Estimated by a model fitted to DFT

At the ML-predicted HSE06 level, Cd on Ga's site next to Ti on Ga's site in beta-Ga2O3 (C2/m) shows a binding energy (Cd<sub>Ga</sub><sup>+</sup> + Ti<sub>Ga</sub><sup>+</sup> → (Cd<sub>Ga</sub>-Ti<sub>Ga</sub>)<sup>2+</sup>, energy cost of separating the pair) of -0.07 eV.